Approximate values: calculated results with some random noise added.

Modelling B on Si's site next to C on N's site in β-Si3N4 (P63/m) with approximate DFT-HSE06, one finds that the binding energy E_b (positive if bound) for B_{Si}⁰ + C_{N}⁺¹ + h⁺ → (B_{Si}-C_{N})⁺² is about 1.46 eV.
Checked the approximate DFT-r2SCAN binding energy E_b (positive if bound) for Al_{Si}⁻¹ + P_{Si}⁻¹ → (Al_{Si}-P_{Si})⁻² for the (Al_{Si}–P_{Si}) defect complex in zircon-type hafnium silicate (remark: Al_Si–P_Si(-2) has rearranged away from the named sites) and got 0.0 eV.
For the binding energy E_b (positive if bound) for O_{As}⁺¹ + O_{As}⁺¹ → (O_{As}-O_{As})⁺² for the (O_{As}–O_{As}) defect complex in zinc-blende gallium arsenide, the approximate DFT-r2SCAN value is 0.3 eV.
Method: approximate DFT-HSE06; property: binding energy E_b (positive if bound) for E_F at midgap; structure: In on Hf's site next to La on Hf's site in monoclinic HfO2 (P21/c); value: -0.1 eV.
Based on approximate DFT-HSE06, the binding energy E_b (positive if bound) for As_{Ga}⁺¹ + As_{Ga}⁺¹ → (As_{Ga}-As_{Ga})⁺² for the (As_{Ga}–As_{Ga}) defect complex in zinc-blende gallium arsenide is estimated at about -0.1 eV.
As for the (In_{Si}–C_{i}) defect complex in c-silicon, the binding energy E_b (positive if bound) for E_F at midgap with approximate DFT-HSE06 comes out at 1.06 eV.
Question: For the (C_{O}–Mg_{Hf}) defect complex in monoclinic hafnium oxide (remark: the host may rearrange around C_O–Mg_Hf(+4); C_O–Mg_Hf(+4) may not be converged; the host may rearrange around C_O(+6); C_O(+6) may not be converged; the host may rearrange around Mg_Hf(+2)), what is the binding energy E_b (positive if bound) for Fermi level at the host's own trapped hole's level in approximate DFT-HSE06? Answer: about 1.18 eV.
The predicted binding energy E_b (positive if bound) for Ga_{Si}⁻¹ + O_{C}⁺² → (Ga_{Si}-O_{C})⁺¹ for the (Ga_{Si}–O_{C}) defect complex in 4H-silicon carbide, using approximate DFT-r2SCAN, is about 1.8 eV.
